KTa0.5Sb0.5O3/BiGa0.5Lu0.5O3, strained to BaTiO3 (001) was studied in an ML model of a dielectric-dependent hybrid+SOC (remark: this method failed a lab check), where its hole barrier from the first layer into the second layer equals -1.26 eV.
OsW17S36 [Amm2] was studied in ML-r2SCAN meta-GGA, where its predicted energy band gap equals 0.30 eV.
Within ML-r2SCAN+rVV10, amorphous Ga70P30 oxide (remark: a learned potential made the glass) is found to have a density ρ of 4.02 g/cc.
β-Ga2O3/β-In0.5Ga1.5O3 on β-Al0.5In0.25Ga1.25O3(010) was studied in an ML model of a dielectric-dependent hybrid+SOC (remark: this method failed a lab check), where its electron barrier from the first layer into the second layer equals -0.46 eV.
In0.625Ga0.375As/In0.5Al0.5As, strained to InP (001) was studied in ML-HSE06+SOC (remark: this method failed a lab check), where its electron barrier from the first layer into the second layer equals 0.60 eV.
The (121) surface of Fe4Au16BPt19 [I4] was studied in ML-r2SCAN meta-GGA, where its O adsorption energy (r2SCAN) equals 0.45 eV.
Mg2Be(SeO4)F4 [Amm2] was studied in ML-r2SCAN+rVV10, where its predicted energy band gap equals 4.77 eV.
the Mg9Fe2GaSe12(20-1) surface [Cm] was studied in ML-r2SCAN meta-GGA, where its γ_surf equals 0.47 J/m^2.
Within ML-r2SCAN meta-GGA, CaV2Pb [R-3m] is found to have a shear modulus of 29.1 GPa.
amorphous 42.4HfO2-17.6Al2O3-24.7ZrO2-15.3SiO2 (mol%) was studied in ML-r2SCAN with HSE06's shift (remark: a learned potential made the glass; this method failed a lab check), where its predicted optical gap E_opt from Tauc extrapolation equals 5.52 eV.
Within ML-r2SCAN meta-GGA, Li2PdSe2 [Immm] is found to have a heat of formation of -0.94 eV/atom.
Within ML-r2SCAN meta-GGA, KSc2Ta7C9 [P4/mmm] is found to have a shear modulus of 107 GPa.
Pd2Bi2O7 [Fd-3m] was studied in ML-HSE06 hybrid DFT, where its ion-clamped dielectric constant equals 9.0.
amorphous Tb0.7Ta0.3O1.31N0.33 on GaN was studied in ML-r2SCAN with hybrid band edges (remark: a learned potential made the glass; this method failed a lab check; 4f levels left out), where its electron tunneling barrier equals 1.29 eV.
Within ML-r2SCAN meta-GGA, Ta23Al3B12C16 [C2/m] is found to have an electrical resistivity at 300 K of 42.9 uOhm cm.
Within ML-r2SCAN+D3, amorphous Si10Ge3As4Te83 (remark: a learned potential made the glass) is found to have a predicted E_g (without band tails) of 0.99 eV.
Within ML-r2SCAN+rVV10, amorphous La78P14Si8 oxide (remark: a learned potential made the glass) is found to have a density ρ of 5.67 g/cc.
a CuS2/InAs(110) Schottky contact was studied in ML-r2SCAN meta-GGA, where its interfacial energy σ equals 0.07 J/m^2.
Within ML-r2SCAN+rVV10 with HSE06 band edges, Nb(110) on BN(0001) (layered boron nitride structure) is found to have a φ_Bn of 2.60 eV.
Within ML-r2SCAN+rVV10, Ca2TlF5 [C2/c] is found to have a compression modulus of 49.1 GPa.
bilayer CoC2N2Te2 was studied in ML-r2SCAN+rVV10 (remark: this method failed a lab check), where its separation energy per unit area equals 0.247 J/m^2.
Nb3SiB5 [R32] was studied in ML-GGA-PBEsol, where its electrical resistivity at 300 K equals 13.5 uOhm cm.
Within ML-r2SCAN meta-GGA, RhZn2Sn4 [Pmmm] is found to have a plasma frequency of 5.21 eV.
Sr2Al6Se6I5Br3Cl2 [P-1] was studied in ML-r2SCAN+rVV10, where its m_e* equals 0.52 m₀.